Task: estimate the ML-r²SCAN with HSE06's shift result for Al30.5Mg5.8Bi4.9O58.8 glass (remark: a learned potential made the glass; this method failed a lab check).
Answer: predicted Eg (Tauc) 4.5 eV

Q: What does ML-r²SCAN with HSE06's shift give for Nb18.3Al7.2La7.2O67.3 glass (remark: a learned potential made the glass; this method failed a lab check)?
A: The predicted Eg (Tauc) is 4.4 eV.

Q: What does ML-r²SCAN with HSE06's shift give for Hf26.2Al3.4Nb3Sc1O66.4 glass (remark: a learned potential made the glass; this method failed a lab check)?
A: The predicted Eg (Tauc) is 4.5 eV.

Task: estimate the ML-r²SCAN with HSE06's shift result for germanium-silicon-selenium glass (47 at.% Ge, 10 at.% Si and 43 at.% Se) (remark: a learned potential made the glass; this method failed a lab check).
Answer: predicted Eg (Tauc) 0.8 eV

Task: estimate the ML-r²SCAN with HSE06's shift result for germanium-tellurium-selenium glass (32 at.% Ge, 55 at.% Te and 13 at.% Se) (remark: a learned potential made the glass; this method failed a lab check).
Answer: predicted Eg (Tauc) 0.6 eV

Task: estimate the ML-r²SCAN with HSE06's shift result for Si36.9Zr1.1O33.4N28.5 glass (remark: a learned potential made the glass; this method failed a lab check).
Answer: predicted Eg (Tauc) 4.3 eV

Q: What does ML-r²SCAN with HSE06's shift give for amorphous Si46Al35Ca19 oxynitride with 48% N (remark: a learned potential made the glass; this method failed a lab check)?
A: The predicted Eg (Tauc) is 4.9 eV.

Task: estimate the ML-r²SCAN with HSE06's shift result for amorphous Hf58C38Zr4 oxide (remark: a learned potential made the glass; this method failed a lab check).
Answer: predicted Eg (Tauc) 5.4 eV

Q: What does ML-r²SCAN with HSE06's shift give for indium-germanium-tellurium glass (17 at.% In, 41 at.% Ge and 42 at.% Te) (remark: a learned potential made the glass; this method failed a lab check)?
A: The predicted Eg (Tauc) is 0.3 eV.

Task: estimate the ML-r²SCAN with HSE06's shift result for B29.7Y5.1Si4.3O60.9 glass (remark: a learned potential made the glass; this method failed a lab check).
Answer: predicted Eg (Tauc) 7.0 eV

Task: estimate the ML-r²SCAN with HSE06's shift result for amorphous Ag21Si17Te46In16 (remark: a learned potential made the glass; this method failed a lab check).
Answer: predicted Eg (Tauc) 0.7 eV

Task: estimate the ML-r²SCAN with HSE06's shift result for gallium-indium-arsenic glass (16 at.% Ga, 11 at.% In and 73 at.% As) (remark: a learned potential made the glass; this method failed a lab check).
Answer: predicted Eg (Tauc) 0.9 eV

Task: estimate the ML-r²SCAN with HSE06's shift result for Si34.3Zr5.6O21.1N39.1 glass (remark: a learned potential made the glass; this method failed a lab check).
Answer: predicted Eg (Tauc) 3.7 eV

Task: estimate the ML-r²SCAN with HSE06's shift result for amorphous Y69Co31 oxide (remark: a learned potential made the glass; this method failed a lab check).
Answer: predicted Eg (Tauc) 4.1 eV

Q: What does ML-r²SCAN with HSE06's shift give for Hf21.6Mg8.2B7.5O62.7 glass (remark: a learned potential made the glass; this method failed a lab check)?
A: The predicted Eg (Tauc) is 5.7 eV.

Task: estimate the ML-r²SCAN with HSE06's shift result for amorphous Si97Sr3 oxynitride with 48% N (remark: a learned potential made the glass; this method failed a lab check).
Answer: predicted Eg (Tauc) 5.1 eV